Surrogate-model predictions

{"compound": "aluminum (001) coating on titanium carbide (110)", "method": "estimated r2SCAN+rVV10", "remark": "this method has passed no lab check, and failed one on pairs that react", "reversible work per unit area to separate the interface into two free surfaces [J/m²]": 3.73}
{"compound": "tetragonal Ir3Si (001) on top of orthorhombic antimony selenide (100)", "method": "estimated r2SCAN+rVV10", "remark": "this method failed a lab check: work of separation", "work per unit area to separate the interface into two free surfaces [J/m²]": 2.3}
{"compound": "cubic Cu3Au (100) on top of brownmillerite dicalcium aluminate (110)", "method": "estimated r2SCAN+rVV10", "remark": "this method failed a lab check: work of separation", "work per unit area to separate the interface into two free surfaces [J/m²]": 1.29}
{"compound": "Pu2C3-type yttrium sesquicarbide (110) on top of orthorhombic lanthanum indate (001)", "method": "estimated r2SCAN+rVV10", "remark": "this method failed a lab check: work of separation", "work per unit area to separate the interface into two free surfaces [J/m²]": 2.62}
{"compound": "P63/mmc MnSb(10-10) on Cmcm CaTi2O4(010)", "method": "estimated r2SCAN+rVV10", "work per unit area to separate the interface into two free surfaces [J/m²]": 1.2}
{"compound": "tetragonal V3B2 (201) on top of tetragonal dimolybdenum boride (001)", "method": "estimated r2SCAN+rVV10", "work per unit area to separate the interface into two free surfaces [J/m²]": 5.62}
{"compound": "monoclinic Ta6S (100) on top of monoclinic lutetium niobate (010)", "method": "estimated r2SCAN+rVV10", "remark": "this method failed a lab check: work of separation", "work per unit area to separate the interface into two free surfaces [J/m²]": 1.6}
{"compound": "Fm-3m Au(111) on R-3c TeO3(10-11)", "method": "estimated r2SCAN+rVV10", "remark": "this method failed a lab check: work of separation", "work per unit area to separate the interface into two free surfaces [J/m²]": 1.4}
{"compound": "tetragonal BaNb7O9 (001) on top of hexagonal tungsten carbide (11-20)", "method": "estimated r2SCAN+rVV10", "work per unit area to separate the interface into two free surfaces [J/m²]": 1.79}
{"compound": "trigonal tantalum hemicarbide (0001) on top of tetragonal tungsten disilicide (101)", "method": "estimated r2SCAN+rVV10", "work per unit area to separate the interface into two free surfaces [J/m²]": 4.71}
{"compound": "Fm-3m PtIn2(110) on Pbcn W2C(111)", "method": "estimated r2SCAN+rVV10", "work per unit area to separate the interface into two free surfaces [J/m²]": 2.87}
{"compound": "cubic LaPb3 (100) on top of monoclinic molybdenum dioxide (010)", "method": "estimated r2SCAN+rVV10", "work per unit area to separate the interface into two free surfaces [J/m²]": 1.7}
{"compound": "Fm-3m Th(100) on P63/mmc SrCuAs(0001)", "method": "estimated r2SCAN+rVV10", "remark": "this method failed a lab check: work of separation", "work per unit area to separate the interface into two free surfaces [J/m²]": 1.06}
{"compound": "trigonal dititanium oxide (0001) on top of titanium disilicide (021) (Cmcm)", "method": "estimated r2SCAN+rVV10", "work per unit area to separate the interface into two free surfaces [J/m²]": 4.1}
{"compound": "half-Heusler niobium iron antimonide (100) on top of tetragonal cadmium germanium arsenide (100)", "method": "estimated r2SCAN+rVV10", "work per unit area to separate the interface into two free surfaces [J/m²]": 2.47}
{"compound": "body-centered cubic molybdenum (110) on top of cubic SrTl (100)", "method": "estimated r2SCAN+rVV10", "work per unit area to separate the interface into two free surfaces [J/m²]": 2.51}